Estimates, from a fitted model

Working with Mn0.97Ba0.03TiCO6? Remember its ML-estimated band gap E_g is 1.2 eV.
Furthermore, KTm6Ta3Se2O21 exhibits an ML-estimated band gap energy of 4.07 eV.
Caption: Cu0.48Rb0.02GePb1.75S4 unit cell. ML-estimated bandgap: 1.58 electronvolts.
Moreover, Mn1.94Sn0.06V2O7 has an ML-estimated energy gap of 1.6 electron volts.
Cd3As1.2P0.8 / ML-estimated energy gap / 0.42 eV
Meanwhile, the ML-estimated band-gap energy of Cu1.63Bi0.37O is 1.9 eV.
Take the ML-estimated band-gap energy of Si(Zn2S3)2 to be 4.31 eV.
Thanks — so CaSc2C2 has an ML-estimated bandgap of 1.25 eV, right?
Nominal ML-estimated band gap of Cu2.214Zn0.935Sn1.019Se3.94S0.06: 0.73 eV
Thanks — so Pb0.4Ca0.3Sr0.06Ba0.24MoO4 has an ML-estimated band gap of 3.25 eV, right?
Li0.27Zn0.5Ge1.5Ga0.73N3 has an ML-estimated band gap that is 3.3 eV.
The ML-estimated bandgap of Ba1.8Sr0.2V2ZnO8 has a value of 3.40 eV.
Here, ordered ZnGe0.5Si0.5P2 has an ML-estimated band gap energy of 2.1 electronvolts.
Students should remember that TbAgS3 has an ML-estimated band-gap energy of 1.12 eV.
// Sn0.9Si0.1Te (Fm-3m, no. 225): ML-estimated band gap energy is 0.08 eV
Near room temperature, the ML-estimated band gap of TmFe2ErO6 is 1.71 eV.